{"compound": "CaMnS3", "space_group": "C2/c", "method": "ML-HSE06", "predicted band gap Eg [eV]": 0.83}
{"compound": "Ni3P2O8", "space_group": "R-3m", "method": "ML-HSE06", "predicted band gap Eg [eV]": 4.95}
{"compound": "TlSeO3F", "space_group": "P21/c", "method": "ML-HSE06", "predicted band gap Eg [eV]": 4.67}
{"compound": "Ag2CdBaS2F2", "space_group": "P4mm", "method": "ML-HSE06", "predicted band gap Eg [eV]": 1.90}
{"compound": "TlYS2", "space_group": "R-3m", "method": "ML-GW (G0W0 from r²SCAN)", "predicted band gap Eg [eV]": 2.68}
{"compound": "ZrGaRbCl6", "space_group": "P-31c", "method": "ML-HSE06", "predicted band gap Eg [eV]": 3.62}
{"compound": "In2GeF6", "space_group": "P-3m1", "method": "ML-HSE06", "predicted band gap Eg [eV]": 4.22}
{"compound": "Pa2VO6", "space_group": "Pnnm", "method": "ML-HSE06", "predicted band gap Eg [eV]": 1.75}
{"compound": "Si11AsTe8Se4", "space_group": "P2/c", "method": "ML-HSE06", "predicted band gap Eg [eV]": 0.00}
{"compound": "YLiGeO4", "space_group": "Pnma", "method": "ML-HSE06", "predicted band gap Eg [eV]": 5.82}
{"compound": "SnSc4GeSe2", "space_group": "I-4m2", "method": "ML-HSE06", "predicted band gap Eg [eV]": 0.00}
{"compound": "Ag6AsF12", "space_group": "R-3", "method": "ML-HSE06", "predicted band gap Eg [eV]": 0.00}